# Approximate values from a learned model for real and hypothetical materials (not simulated directly)

Compound & Functional & Valence offset (film less substrate) [eV] \\
\hline
R-3m CdCl2(0001) on Pmmm KAuO2(011) & ML-r2SCAN+rVV10 with HSE06 band edges & -2.87 \\